## HfRuPtGa (I-4m2)
ML-DFT (r2SCAN) results
bare plasma frequency ω_pl: 5.06 eV

## ScIr4Y5 (No. 123)
ML-DFT (r2SCAN) results
modulus of rigidity (G): 41.4 GPa

## La0.34Si0.41C0.18N0.07 glass (density 2.683 g/cm³)
ML-r²SCAN+rVV10 results
remark: a learned potential made the glass
E: 104 GPa

## interface of In0.25Al0.75As0.8125Sb0.1875 with AlGaAs (6.25% Al), (001) orientation, at the in-plane lattice constant of AlSb
ML-HSE06 + spin-orbit coupling results
remark: this method failed a lab check
barrier height for holes going from In0.25Al0.75As0.8125Sb0.1875 to Al0.0625Ga0.9375As: -0.33 eV

## La2BaTe4 (No. 122), (116) face
ML-DFT (r2SCAN) results
surface energy σ: 0.50 J m⁻²

## PaScS4 (No. 166)
ML-r²SCAN+rVV10 results
enthalpy of formation: -1.89 eV per atom

## SnCuCoMg (No. 216)
ML-DFT (r2SCAN) results
estimated VBM–CBM gap: 0.00 eV

## PtGeSe (No. 29), As-on-Se substitution (As_Se)
ML-hybrid DFT (HSE06) results
remark: further charges may be stable
(0/-) CTL above the VBM: 0.00 eV

## amorphous Ta0.7Y0.3O2.2 on GaN
ML-r²SCAN with hybrid band edges results
remark: a learned potential made the glass; this method failed a lab check
ΔE_c (Ta0.7Y0.3O2.2 minus GaN): 1.49 eV

## CuZn(110) coating on orthorhombic perovskite-type SrSnO3(001)
ML-r²SCAN+rVV10 with HSE06 band edges results
n-type Schottky barrier: 0.33 eV

## amorphous Ge37In22Te41
ML-r²SCAN+rVV10 results
remark: a learned potential made the glass
energy of formation from the elements: -0.05 eV per atom

## interface of AlGaSb (18.75% Al) with ZnSTe (31.25% Te), (001) orientation, at the in-plane lattice constant of Zn0.5625Cd0.4375Se
ML-HSE06 + spin-orbit coupling results
remark: this method failed a lab check
barrier height for holes going from Al0.1875Ga0.8125Sb to ZnS0.6875Te0.3125: 1.32 eV

## Ir2CaO5 (No. 11)
ML-DFT (r2SCAN) results
modulus of rigidity (G): 61 GPa

## Ge0.48Te0.06S0.46 glass
ML-r²SCAN+rVV10 results
remark: a learned potential made the glass
E: 31.9 GPa

## Si(001) with a VH2 overlayer, with interfacial Sn
ML-r²SCAN with HSE06 band edges results
remark: this method failed a lab check
n-type Schottky barrier: 0.39 eV

## Sc5CuIn4 (P4/mmm), Cu and In on each other's sites, charge: 0
ML-DFT (r2SCAN) results
total energy change on exchanging the positions of two nearby atoms: 0.57 eV